Machine-learning estimates, not calculations

compound & functional & remark & work of separation W$_{sep}$ [J/m^2] \\
\hline
R-3m RbNdSe2(0001) on I41/amd GdVO4(100) & surrogate r2SCAN+rVV10 & - & 0.42 \\
film of SrO (100) (Fm$\bar{3}$m) on Na$_3$OCl (100) (Pm$\bar{3}$m) & surrogate r2SCAN+rVV10 & - & 0.58 \\
Fd-3m PrPt2(111) on P63/mmc Pr(0001) & surrogate r2SCAN+rVV10 & - & 2.6 \\
I-42m Cu2ZnSiTe4(001) on P4/nmm NdOBr(001) & surrogate r2SCAN+rVV10 & - & 0.35 \\
film of BaAl$_2$Te$_4$ (100) (P4/nbm) on FeSi (100) (P2$_1$3) & surrogate r2SCAN+rVV10 & - & 0.75 \\
film of Ir (110) (Fm$\bar{3}$m) on CaCN$_2$ (11$\bar{2}$0) (R$\bar{3}$m) & surrogate r2SCAN+rVV10 & this method failed a lab check: work of separation & 1.36 \\
film of NbGa$_3$ (112) (I4/mmm) on ZrSi$_2$ (001) (Cmcm) & surrogate r2SCAN+rVV10 & - & 2.49 \\
film of Hf$_2$Si (211) (I4/mcm) on Ir (111) (Fm$\bar{3}$m) & surrogate r2SCAN+rVV10 & - & 5.37 \\
RuAl(110) on V2C(111) (ζ-Fe2N structure) & surrogate r2SCAN+rVV10 & this method has passed no lab check, and failed one on pairs that react & 3.94 \\
film of Cu (100) (Fm$\bar{3}$m) on PdCu$_3$ (110) (Pm$\bar{3}$m) & surrogate r2SCAN+rVV10 & - & 3.57 \\
film of NdZn (111) (Pm$\bar{3}$m) on PtIn$_2$ (111) (Fm$\bar{3}$m) & surrogate r2SCAN+rVV10 & - & 2.27 \\
Cmcm ScSi(001) on I4/mcm Cr5B3(112) & surrogate r2SCAN+rVV10 & - & 3.34 \\
film of In (101) (I4/mmm) on Pd$_3$Te$_2$ (010) (Cmcm) & surrogate r2SCAN+rVV10 & - & 1.75 \\
film of SrS$_2$ (112) (I4/mcm) on CuI (110) (F$\bar{4}$3m) & surrogate r2SCAN+rVV10 & - & 1.01 \\
film of Co$_2$B (211) (I4/mcm) on MoTe$_2$ (001) (P2$_1$/m) & surrogate r2SCAN+rVV10 & - & 1.39 \\
film of TeO$_2$ (100) (P4$_1$2$_1$2) on Li$_2$Te (111) (Fm$\bar{3}$m) & surrogate r2SCAN+rVV10 & - & 1.12 \\
film of RuAl (100) (Pm$\bar{3}$m) on Ti$_3$Al (10$\bar{1}$0) (P6$_3$/mmc) & surrogate r2SCAN+rVV10 & - & 6.41 \\
Pd (001)/MgF$_2$ (100) (rutile structure) stack & surrogate r2SCAN+rVV10 & this method failed a lab check: a work of adhesion's change between two substrates & 0.45 \\
Pm-3m PaIr3(111) on Pm-3m Ni3Si(111) & surrogate r2SCAN+rVV10 & - & 4.13 \\
film of Pt$_2$B (0001) (P6$_3$/mmc) on ScRh$_3$ (110) (Pm$\bar{3}$m) & surrogate r2SCAN+rVV10 & - & 3.69 \\
film of PtIn$_2$ (110) (Fm$\bar{3}$m) on CaBr$_2$ (010) (Pnnm) & surrogate r2SCAN+rVV10 & this method failed a lab check: work of separation & 0.54 \\
film of Gd$_2$BiO$_2$ (101) (I4/mmm) on InS (100) (Pnnm) & surrogate r2SCAN+rVV10 & this method failed a lab check: work of separation & 0.9 \\
film of Ta$_2$Te$_3$ (20$\bar{1}$) (C2/m) on Ni$_3$B (010) (Pnma) & surrogate r2SCAN+rVV10 & - & 1.81 \\
film of WC (10$\bar{1}$1) (P$\bar{6}$m2) on Ag$_3$Sn (100) (Pmmn) & surrogate r2SCAN+rVV10 & - & 2.76 \\